Read every value below as a machine-learned estimate of what the stated method would give, not as a calculation or measurement. Some random noise has been added.

ML-r2SCAN+rVV10 puts the relaxed work of separation (cost per unit area of detaching the film, with the impurity on the more favourable face) for an overlayer of Bi(0001) on B-ended HfB2(0001) (aluminium diboride structure) with a sheet density of 6.3e14 S atoms per cm² at the buried interface (remark: this method has passed no lab check, and failed one on pairs that react) at 0.76 J/m2.
Density functional theory with ML-r2SCAN+rVV10 puts the relaxed work of separation for the Ag(001)-on-SnO2(101) (rutile structure) interface carrying 0.95 ML of Ti (remark: this method failed a lab check: a work of adhesion's change between two substrates) at 2.1 J/m².
ML-r2SCAN+rVV10 interfacial work of separation for the interface between Tl(0001) and lithium metasilicate-type Li2SiO3(100) containing a sheet density of 4.0e14 N atoms per cm² (remark: this method failed a lab check: a work of adhesion's change between two substrates): about 0.4 J/m².
For TiAl(101) on orthorhombic perovskite-type CaZrO3(001) with 13.0 N atoms per square nanometre trapped beneath the film (remark: not checked against measurements), the relaxed work of adhesion expected from ML-r2SCAN is 1.3 J/m².
For CuZn(110) on N-ended tungsten carbide-type TaN(0001) with Al at an areal density of 14.1 nm^-2 where the two meet (remark: this method has passed no lab check, and failed one on pairs that react), we find the ML-r2SCAN+rVV10 relaxed adhesion energy (work per area to split the interface, minimized over which surface keeps the impurity) to be 3.1 J/m2.
The value we adopt for the ML-r2SCAN+rVV10 work of separation after relaxation of Al(001) bonded to corundum-type Al2O3(0001) with 8.2 N atoms per square nanometre in between (remark: this method failed a lab check: a work of adhesion's change between two substrates) is 1.8 J/m2.
Density functional theory with ML-r2SCAN+rVV10 puts the interfacial work of separation (both surfaces relaxed, impurity retained by the one that binds it more strongly) for TiN(001) in contact with TiB(210) (FeB structure) across an interface containing S impurities at 1.0e15 cm⁻² (remark: this method has passed no lab check, and failed one on pairs that react) at 1.04 J/m².
Turning to the Ru(0001)/MoO3(100) (molybdite structure) interface with 1.0e15 H atoms per square centimetre (remark: not checked against measurements), the ML-r2SCAN relaxed work of separation amounts to about 0.3 J/m2.
For the Pb(001)/RhSi(110) (FeSi structure) interface after the addition of Cl impurities at 8.6e14 cm⁻² (remark: this method has passed no lab check, and failed one on pairs that react), ML-r2SCAN+rVV10 gives the relaxed separation work (lower of the values for leaving the impurity on the film or on the substrate) as 0.52 J/m2.
The ML-r2SCAN+rVV10 result for the relaxed separation work of the Pd(111)/spinel-type MgAl2O4(001) interface after the addition of 9.2 atoms/nm² of Ti (remark: this method failed a lab check: a work of adhesion's change between two substrates) is about 1.5 J/m².
If ML-r2SCAN is used for Cr(110) bonded to La2O3(0001) (A-type sesquioxide structure) with S at 14.0 atoms per nm² in between (remark: not checked against measurements), the resulting impurity-modified work of separation is 0.1 J/m2.
The entry for the K(110)-on-TaN(110) (rock salt structure) interface carrying 4.1 atoms/nm² of F (remark: this method has passed no lab check, and failed one on pairs that react) records the ML-r2SCAN+rVV10 relaxed work of adhesion as 1.3 J/m².
Within ML-r2SCAN, the work of separation (relaxed separated slabs minus the joined interface, per unit area, with the impurity on its preferred side) for a film of Mo(110) on Ti-ended tetragonal perovskite-type PbTiO3(100) with C at 2/3 monolayer coverage at the interface (remark: not checked against measurements) comes to 0.5 J/m2.
